{"formula": "orthorhombic O4 Ra2 Th1", "sg": "Pbam", "case": "neutral radium vacancy, Ra-rich regime", "xc": "ML-r²SCAN+U", "defect formation energy [eV]": 7.5}
{"formula": "Ru2Si on Ge(001)", "xc": "ML-r2SCAN", "interface energy [J/m²]": 0.8}
{"formula": "orthorhombic Cd1 Cr2 F8 Mg2 O2", "sg": "Immm", "xc": "ML-r²SCAN+U", "formation enthalpy [eV atom⁻¹]": -3.0}
{"formula": "Pnma Ir2Si(100) on Fm-3m MnS(100)", "xc": "ML-r²SCAN+rVV10 with HSE06 band edges", "remark": "this method failed a lab check", "electron barrier height [eV]": 1.7}
{"formula": "junction between In₀.₁₈₇₅Ga₀.₈₁₂₅As and In₀.₅Al₀.₅As₀.₇₅Sb₀.₂₅ on InAs₀.₅P₀.₅(001)", "xc": "ML-HSE06 + SOC", "remark": "this method failed a lab check", "valence-band offset (In₀.₁₈₇₅Ga₀.₈₁₂₅As minus In₀.₅Al₀.₅As₀.₇₅Sb₀.₂₅) [eV]": 0.2}
{"formula": "monoclinic Ba1 Hf1 Sb1 Sc1 Te6", "sg": "Pc", "xc": "ML-HSEsol", "remark": "without LO-TO splitting", "ω_max(Γ) [cm-1]": 230}
{"formula": "monoclinic Ba2 Ni1 O15 Te3 V2", "sg": "P2/c", "xc": "ML-HSE06", "high-frequency relative permittivity": 4.0}
{"formula": "C₂Te₂Se bilayer", "xc": "ML-r²SCAN+rVV10", "remark": "this method failed a lab check", "reversible work of separation per unit interface area [J/m²]": 0.29}
{"formula": "MnS", "sg": "Amm2", "case": "Bi on S's site", "xc": "ML-r²SCAN+rVV10 with HSE06 band edges", "remark": "further charges may be stable", "donor level (+1/0) above Ev [eV]": 0.8}
{"formula": "triclinic Mo2 O18 Te1 Y6", "sg": "P1", "xc": "ML-r2SCAN", "rigidity modulus [GPa]": 60}
{"formula": "junction between Cd₀.₀₆₂₅Mg₀.₉₃₇₅Te and Cd₀.₁₈₇₅Mg₀.₈₁₂₅Se₀.₁₈₇₅Te₀.₈₁₂₅ on CdSe₀.₅Te₀.₅(001)", "xc": "ML-HSE06 + SOC", "remark": "this method failed a lab check", "conduction-band offset (Cd₀.₁₈₇₅Mg₀.₈₁₂₅Se₀.₁₈₇₅Te₀.₈₁₂₅ minus Cd₀.₀₆₂₅Mg₀.₉₃₇₅Te) [eV]": -0.4}
{"formula": "orthorhombic Cu1 Hf1 Rb2 S1 Tl1", "sg": "Cmcm", "xc": "ML-r²SCAN+rVV10", "rigidity modulus [GPa]": 12}
{"formula": "tetragonal F2 H1 K1", "sg": "I4/mcm", "case": "strontium substitutional on potassium, at the chemical potential limit most favorable to the defect", "xc": "ML-r²SCAN with HSE06 band edges", "remark": "further charges may be stable", "defect formation energy at mid-gap [eV]": 0.3}
{"formula": "MoSi₂(110)/1L SnS₂", "xc": "ML-r²SCAN+rVV10", "unrelaxed interfacial cleavage energy [J/m²]": 2.6}
{"formula": "melt-quenched amorphous La–Al–Si–Ti–O (17.1 at.% La, 11.4 at.% Al, 6.1 at.% Si, 3.4 at.% Ti and 61.9 at.% O)", "xc": "ML-r2SCAN", "remark": "a learned potential made the glass", "formation energy per atom (ΔEf) [eV atom⁻¹]": -3.4}
{"formula": "tetragonal F12 Ge2 Lu1 Na1", "sg": "I4̄", "xc": "ML-r2SCAN", "static dielectric constant": 5.9}
{"formula": "Ag2HgSiS4", "sg": "Pmn21", "xc": "ML-r2SCAN", "formation enthalpy [eV atom⁻¹]": -0.4}
{"formula": "orthorhombic C1 La3 Sb1", "sg": "Cmcm", "case": "(011) surface", "xc": "ML-r2SCAN", "electron work function [eV]": 2.6}
{"formula": "GaSiGeBiO7", "sg": "C2/c", "xc": "ML-r²SCAN+rVV10", "valence-band hole effective mass [m₀]": 1.8}
{"formula": "Ag3Sb on AlGaN2(10-10)", "xc": "ML-r2SCAN", "interface energy [J/m²]": 1.7}
{"formula": "trigonal Ag1 O6 Ta1 W1", "sg": "P3̄1c", "xc": "ML-r2SCAN", "formation enthalpy [eV atom⁻¹]": -2.2}
{"formula": "hexagonal Mo2 N6 W1", "sg": "P6₃/mmc", "xc": "ML-r²SCANh", "predicted bandgap [eV]": 1.4}
{"formula": "monoclinic Ge1 O4 Pd1", "sg": "P2/m", "xc": "ML-r²SCAN, quasi-harmonic to first order", "mean linear thermal expansion coefficient at 300 K from r2SCAN [ppm/K]": 6}
{"formula": "melt-quenched amorphous Ca–In–Hf–Sn–O (20 at.% Ca, 9.6 at.% In, 6.2 at.% Hf, 5.8 at.% Sn and 58.4 at.% O)", "xc": "ML-r²SCAN+rVV10", "remark": "a learned potential made the glass", "Young's modulus (Y) [GPa]": 98}